Machine-learning estimates (not simulated directly):

The (100) face of NaPr2ReO6 (P2_1/c) (from the bulk band edges) was studied in ML-r²SCAN (remark: 4f levels left out), where its ionisation energy equals 2.3 eV.
Within ML-r2SCAN+U, the (001) face of YCo(BO3)2 (P2/c) (from the bulk band edges) is found to have an ionisation energy of 7.1 eV.